potassium tantalate(101̄0) surface (space group P6₃/mmc) by ML-DFT-r2SCAN -> valence band maximum below the vacuum level 5.09 eV
AsCe₂O₂ (space group I4/mmm) by ML-DFT-r2SCAN -> shear modulus G 40.8 GPa
MnRb₂S₂ (space group Ibam), V_S, in the growth that favours it most by ML-r2SCAN+rVV10 with HSE06 band edges (remark: further charges may be stable) -> defect formation energy at mid-gap 1.22 eV
Im-3m Fe(110) on I-42d CuGaS2(110) by ML-r2SCAN+rVV10 (remark: this method failed a lab check) -> ideal work of separation 2.24 J m⁻²
Bi(0001) on BN(0001) (layered boron nitride structure) by ML-r2SCAN+rVV10 with HSE06 band edges -> barrier height Φ_Bn 2.93 eV
amorphous TaYON (23.4 at.% Ta, 11.5 at.% Y, 43.6 at.% O and 21.5 at.% N) by ML-DFT-r2SCAN (remark: a learned potential made the glass) -> static dielectric constant 22.7
GaLaO3 (space group R32), O vacancy by ML-DD-RSH-CAM (remark: further charges may be stable) -> acceptor ionization energy (0/−1) 5.86 eV
NiAl(110) on Sr-ended SrHfO3(010) (orthorhombic perovskite structure) by ML-r2SCAN+rVV10 with HSE06 band edges -> barrier height Φ_Bn 2.05 eV